Learned estimates of DFT results:

With ML-RPBE, we obtain for the (0001) face of palladium selenide (Pd3Se4) (R-3m, rhombohedral) an adsorption energy of H by RPBE of 0.26 eV.

With ML-r2SCAN+rVV10, we obtain for KBa2Ra2As3P (I4/mcm) an estimated band gap of 0.55 eV.

With ML-r2SCAN, we obtain for BaCaY2MnCrS8 (C2/m, monoclinic) an estimated band gap of 0.86 eV.

Calculations on Au2GeMoO6 (Pc) with ML-r2SCAN yield a formation energy of -1.28 eV/atom.

With ML-r2SCAN+rVV10, we obtain for the (0001) surface of Mg2Zn3Hg3S8 (P63/m) (from the bulk band edges) an ionization potential of 6.20 eV.

Calculations on Ga5GeBiAs3 (Cm) with ML-r2SCAN yield a shear modulus of 31.0 GPa.

With ML-r2SCAN with HSE06 band edges, we obtain for ScPd3/Si(110) (remark: this method failed a lab check) an electron barrier of 0.55 eV.

Calculations on the Ba0.5Sr0.5TiO3/Sr0.5Pb0.5Hf0.75Ti0.25O3 heterojunction grown on NdGaO3(001) with an ML model of a dielectric-dependent hybrid with spin–orbit coupling (remark: this method failed a lab check) yield a hole barrier from the first layer into the second of -0.82 eV.